Surrogate-model predictions

estimated HSE06 run on alpha-quartz SiO2 (P3221), P substituting for O and P occupying one O site on neighbouring sites (remark: shallow levels aren't counted) finished: energy of the +1/0 transition above the valence band top = 3.24 eV
estimated HSE06 run on zinc-blende CdTe (F-43m), nearest-neighbour configuration of substitutional Si on the Te site and substitutional Zn on the Cd site (remark: shallow levels aren't counted) finished: 0/-2 ionization level above the VBM = 0.82 eV
surrogate HSE06 run on θ-Al2O3 (C2/m), first-neighbour pair formed by a single Zn atom replacing Al and an extra Fe atom between lattice sites (remark: shallow levels aren't counted) finished: ε(+2/+1) above the valence band maximum = 1.14 eV
ML-estimated hybrid DFT (HSE06) run on monoclinic HfO2 (P21/c), Fe on Hf's site next to interstitial vanadium (V, which isn't a vacancy) (remark: shallow levels aren't counted) finished: acceptor level (-/0) above E_v = 3.63 eV
surrogate HSE06 run on diamond, F substituting for C adjacent to substitutional As on the C site (remark: shallow levels aren't counted) finished: transition level above valence band (+1/0) = 1.75 eV
surrogate HSE06 run on cubic BAs, one W atom in place of a host B atom next to a single Zn atom replacing B (remark: shallow levels aren't counted) finished: 0/-1 thermodynamic level (from VBM) = 1.71 eV
ML-predicted HSE06 run on bixbyite In2O3, S at a site normally held by O next to Y at a site normally held by In (remark: shallow levels aren't counted) finished: +6/+4 thermodynamic level (from VBM) = 0.67 eV
surrogate HSE06 run on HfZrO4 (Pc), Al occupying one Hf site and an extra F atom between lattice sites side by side, an ordered alloy (remark: shallow levels aren't counted) finished: 0/-2 thermodynamic level (from VBM) = 1.77 eV
ML-estimated HSE06 run on zinc-blende AlAs (F-43m), N at a site normally held by As with an extra Be atom between lattice sites as its nearest neighbour (remark: shallow levels aren't counted) finished: thermodynamic charge transition level (+2/0) from the valence band = 0.9 eV
surrogate HSE06 run on baddeleyite (ZrO2), Nb atom occupying a Zr site next to interstitial Cl (remark: shallow levels aren't counted) finished: energy of the -1/-2 transition above the valence band top = 4.57 eV
ML-estimated HSE06 run on 4H-SiC, K substituting for Si directly beside the P_C substitutional defect (remark: shallow levels aren't counted) finished: +2/+1 charge-state transition energy above the VBM = 0.33 eV
ML-estimated HSE06 run on rutile GeO2 (P42/mnm), Si on O's site next to W on Ge's site (remark: shallow levels aren't counted) finished: E(+4/+2) − E_VBM = 1.16 eV